Estimates from a network trained on simulations for materials that may not exist (not calculations):

We ran ML-r²SCAN on EuAu2In4 in Pnma and found that its plasma frequency is 3.33 eV. We ran ML-r²SCAN on the (0001) surface of Ti7B7HPd8Rh in R-3m and found that its work function is 4.30 eV.